Within an ML model of a learned potential, SiTiOxNy glass (Si:Ti = 69:31, O:N = 90:10) is found to have a mass per unit volume of 2.68 g/cm3. amorphous Ge18Si10Ga2Te70 was studied in an ML model of a learned potential, where its mass per unit volume equals 5.00 g/cm3. Si0.43Ta0.32La0.25O2.035 glass was studied in an ML model of a learned potential, where its mass per unit volume equals 5.10 g/cm3. SiTiOxNy glass (Si:Ti = 82:18, O:N = 67:33) was studied in an ML model of a learned potential, where its mass per unit volume equals 2.74 g/cm3. amorphous As92Y8 oxide was studied in an ML model of a learned potential, where its mass per unit volume equals 3.65 g/cm3. As14Si86 glass was studied in an ML model of a learned potential, where its mass per unit volume equals 3.85 g/cm3. Y0.56Si0.44O1.72 glass was studied in an ML model of a learned potential, where its mass per unit volume equals 4.06 g/cm3. Si0.81Al0.19O1.905 glass was studied in an ML model of a learned potential, where its mass per unit volume equals 2.25 g/cm3. Within an ML model of a learned potential, amorphous As53Si6Te41 is found to have a mass per unit volume of 5.04 g/cm3. As10Ga18Ge42Te30 glass was studied in an ML model of a learned potential, where its mass per unit volume equals 5.11 g/cm3. SrSiOxNy glass (Sr:Si = 51:49, O:N = 68:32) was studied in an ML model of a learned potential, where its mass per unit volume equals 3.76 g/cm3. Ga13Sb17Se53Te17 glass was studied in an ML model of a learned potential, where its mass per unit volume equals 5.11 g/cm3. As31Ge27Se42 glass was studied in an ML model of a learned potential, where its mass per unit volume equals 4.42 g/cm3. Within an ML model of a learned potential, amorphous As60Y33La7 oxide is found to have a mass per unit volume of 4.42 g/cm3. Within an ML model of a learned potential, Ga13Ge37S23Se27 glass is found to have a mass per unit volume of 4.25 g/cm3. Within an ML model of a learned potential, Ge12Se88 glass is found to have a mass per unit volume of 4.01 g/cm3.